Surrogate-model predictions

ML-predicted HSE06 predicts that Be substituting for Al next to the Se-on-N substitution in wurtzite AlN has a E_B (neutral) of 5.82 eV.
estimated HSE06 predicts that interstitial cobalt next to interstitial vanadium in diamond cubic Si [Fd-3m, cubic] (remark: shallow levels aren't counted) has a transition level above valence band (+2/+1) of 0.45 eV.
surrogate r2SCAN gives migration of interstitial nickel in BAs [F-43m] (zinc-blende, charge +2) an energy barrier for diffusion (excluding formation) of 1.64 eV.
ML-predicted HSE06 gives the K_Hf-Zr_Hf complex in HfO2 [Pca21] a pair binding energy for a Fermi level at mid-gap of 0.07 eV.
estimated r2SCAN predicts that the Te_O–V_O complex, q = 0 in MgO (rock-salt) has an activation energy for migration of 4.98 eV.
ML-predicted HSE06 predicts that selenium substituting for oxygen beside a Be_Ti substitution in anatase TiO2 [I41/amd] (remark: shallow levels aren't counted) has a transition level above valence band (+6/+4) of 1.32 eV.
surrogate HSE06 predicts that the N_i defect immediately neighbouring a single Y atom replacing Al in α-Al2O3 [R-3c] (remark: shallow levels aren't counted) has a (+2/+1) level measured from the valence band maximum of 1.47 eV.
surrogate HSE06 predicts that a vacancy left by a missing C atom in the first coordination shell of a single La atom replacing Si in 4H-SiC (remark: shallow levels aren't counted) has a 0/-1 thermodynamic level (from VBM) of 2.08 eV.
ML-predicted HSE06 predicts that N on O's site next to Zn on Si's site in α-quartz SiO2 (remark: shallow levels aren't counted) has a thermodynamic charge transition level (-2/-3) from the valence band of 5.75 eV.
surrogate HSE06 predicts that the N vacancy next to an O interstitial in beta-Si3N4 [P63/m] has a complex binding energy with E_F at the conduction band's bottom of -0.73 eV.
ML-HSE06 predicts that the F_O-Cu_i pair in β-Ga2O3 has a binding energy of the pair in charge state +3 of -0.77 eV.
ML-HSE06 gives the In_Sn-Cu_i complex in rutile SnO2 (remark: shallow levels aren't counted) a +1/0 ionization level above the VBM of 2.07 eV.